Estimates for ideal, clean interfaces

Calculations on Sr(001) on TiSi(210) (FeB structure) with ML-predicted r²SCAN+rVV10 (remark: this method has passed no lab check, and failed one on pairs that react) yield an ideal work of separation of 1.5 J/m².
Calculations on Fd-3m Ge(110) on Pbca PdS2(001) with ML-predicted r²SCAN+rVV10 yield an ideal work of separation of 0.5 J/m².
With ML-predicted r²SCAN+rVV10, we obtain for I4/mcm Hf2Si(001) on Fm-3m Ag(100) an ideal work of separation of 3.3 J/m².
With ML-predicted r²SCAN+rVV10, we obtain for a TiSe2(0001) [P-3m1]/ZrTe(11-20) [P-6m2] junction an ideal work of separation of 0.9 J/m².
Calculations on an Ag(110) [Fm-3m]/SrNbO3(100) [Pnma] junction with ML-predicted r²SCAN+rVV10 yield an ideal work of separation of 1.6 J/m².
With ML-predicted r²SCAN+rVV10, we obtain for Pmc21 AlInN2(010) [wurtzite (10-10)] on Fm-3m Ar(100) an ideal work of separation of 0.2 J/m².
Calculations on a RbCl(110) [Fm-3m]/Li2AgSb(110) [F-43m] junction with ML-predicted r²SCAN+rVV10 yield an ideal work of separation of 0.6 J/m².
With ML-predicted r²SCAN+rVV10, we obtain for a CaPtO3(001) [Cmcm]/BeSe(110) [F-43m] junction an ideal work of separation of 1 J/m².
Calculations on a Na(110) [Im-3m]/MoB2(10-11) [R-3m] junction with ML-predicted r²SCAN+rVV10 yield an ideal work of separation of 1.8 J/m².
Calculations on an Ir4Si5(001) [P2_1/m]/NbN(10-11) [P-6m2] junction with ML-predicted r²SCAN+rVV10 yield an ideal work of separation of 3.5 J/m².
With ML-predicted r²SCAN+rVV10, we obtain for a NbBO4(110) [I4_1/amd]/GeO2(100) [P4_2/mnm] junction an ideal work of separation of 2.2 J/m².
Calculations on a Pt(100) [Fm-3m]/ZnAs2(100) [P2_1/c] junction with ML-predicted r²SCAN+rVV10 (remark: this method failed a lab check: work of separation) yield an ideal work of separation of 2.8 J/m².